{"formula": "In3Ge2Bi3O13", "sg": "C2/c", "xc": "ML-r2SCAN meta-GGA", "hole effective mass [m0]": 5.5}
{"formula": "amorphous Ga0.49Al0.28Ta0.23O1.73", "xc": "an ML model of a learned potential", "density [g/cc]": 4.88}
{"formula": "In0.6875Ga0.3125As/GaSb on GaAs(001)", "xc": "ML-HSE06 with spin–orbit coupling", "remark": "this method failed a lab check", "conduction-band offset (GaSb minus In0.6875Ga0.3125As) [eV]": 0.68}
{"formula": "nickel(001) in contact with Al-terminated Ti2AlN(0001)", "xc": "ML-r2SCAN+rVV10", "remark": "this method failed a lab check", "work of separation [J m⁻²]": 4.66}